# Neural-network predictions for materials that may not exist

We ran ML-HSE06 + spin-orbit coupling on the junction between In0.625Al0.0625Ga0.3125As and In0.8125Al0.1875As0.875Sb0.125, (001) orientation, at the in-plane lattice constant of InAs0.75P0.25 (remark: this method failed a lab check) and found that its VBM of In0.625Al0.0625Ga0.3125As relative to In0.8125Al0.1875As0.875Sb0.125 is -0.02 eV.
We ran an ML model of a learned potential on silicon yttrium tantalum oxynitride glass (Si0.42Y0.38Ta0.2O1.389N0.347) and found that its ρ is 4.91 g/cm³.
When Sr18Ca2TiNb3Pd6 (P4mm) is calculated with ML-r2SCAN, the formation energy is -0.16 eV/atom.
We ran ML-r2SCAN on a CrRh gate on HfO2 (remark: a learned potential made the glass; this method failed a lab check) and found that its effective gate work function φ_m,eff is 4.27 eV.
When ScMg6Zn6 (Immm) is calculated with ML-PBEsol, the G-modulus is 41.4 GPa.
When Bi2Ra(O2)2 (I4/mmm) is calculated with ML-HSE06, the predicted bandgap is 0.96 eV.
We ran ML-r²SCAN+rVV10 on Pbam Ti9Se2(010) on Pbam Bi2Al4O9(010) (remark: this method failed a lab check) and found that its work of interfacial separation is 1.97 J m-2.
We ran ML-r²SCAN+U on Co5OF11 (P1) and found that its predicted bandgap is 0.96 eV.
We ran ML-RPBE on the (001) surface of PdTi39N40 (I4/m) and found that its adsorption energy of atomic oxygen at the GGA-RPBE level is 0.13 eV.
When the Rh(111)/RhSi(110) interface is calculated with ML-r²SCAN+rVV10 (remark: this method failed a lab check), the work of separation (WoS) is 4.14 J m-2.
We ran ML-r2SCAN on Sr6Au3Zn (P21/m) and found that its G-modulus is 10.4 GPa.
When R-3m KDyS2(10-14) on R-3 CaPdF6(01-12) is calculated with ML-r²SCAN+rVV10 with HSE06 band edges (remark: 4f levels left out), the VBM of KDyS2 relative to CaPdF6 is 3.24 eV.
We ran ML-HSE06 on tantalum oxynitride glass (TaO1.579N0.614) (remark: a learned potential made the glass) and found that its predicted electronic band gap taking tail states into account is 3.26 eV.
When hydrogen in platinum at 650 K is calculated with ML-r2SCAN, the ΔG_seg (bulk → GB) is -0.13 eV.
We ran an ML model of a dielectric-dependent hybrid + spin-orbit coupling on β-In0.5Ga1.5O3/β-Al0.5Ga1.5O3 on β-Al0.75In0.5Ga0.75O3(010) (remark: this method failed a lab check) and found that its CBM of β-Al0.5Ga1.5O3 relative to β-In0.5Ga1.5O3 is 0.84 eV.
When MgUB2O7 (Pn-3m) is calculated with ML-r2SCAN, the electronic dielectric constant is 3.23.